Task: estimate the ML-HSE06 result for the (110) surface of Be3ZnS2O2 (space group F-43m) (from the bulk band edges).
Answer: ionization potential 6.8 eV

Q: What does ML-r²SCAN+U give for the (001) surface of Cs2Zn(NO3)4 (space group P-1) (from the bulk band edges)?
A: The ionization potential is 6.6 eV.

Q: What does ML-r2SCAN give for triclinic BaCaLaBiO6(001) (space group P-1, #2) (from the bulk band edges)?
A: The ionization potential is 4.9 eV.

Q: What does ML-r²SCAN+U give for the (130) facet of orthorhombic calcium barium oxide (CaBa2O4) (space group C2221, #20) (from the bulk band edges)?
A: The ionization potential is 3.4 eV.

Task: estimate the ML-r²SCAN+U+rVV10 result for orthorhombic Tl2NiF5·H2O(100) (space group Cmcm, #63) (from the bulk band edges).
Answer: ionization potential 6.4 eV

Q: What does ML-r2SCAN give for the (-111) facet of triclinic silver aluminum fluoride (AgAlF6) (space group P-1, #2) (from the bulk band edges)?
A: The ionization potential is 10.2 eV.

Task: estimate the ML-HSE06 result for the (001) facet of tetragonal cesium lithium zinc telluride (CsLiZnTe2) (space group I-4m2, #119) (from the bulk band edges).
Answer: ionization potential 2.7 eV

Q: What does ML-HSE06 give for orthorhombic W3As4Se12(130) (space group Cmmm, #65) (from the bulk band edges)?
A: The ionization potential is 5.1 eV.

Task: estimate the ML-HSE06 result for cubic inverse perovskite Ca3SiO(100) (from the bulk band edges).
Answer: ionization potential 1.7 eV

Task: estimate the ML-HSE06 result for orthorhombic CsOCN(001) (space group Pnma, #62) (from the bulk band edges).
Answer: ionization potential 6.2 eV

Task: estimate the ML-r²SCAN+rVV10 result for the (110) surface of RbSbS2 (space group P21/c) (from the bulk band edges).
Answer: ionization potential 4.4 eV

Q: What does ML-HSE06 give for the (101) surface of RbTl3O5 (space group Pnma) (from the bulk band edges)?
A: The ionization potential is 5.8 eV.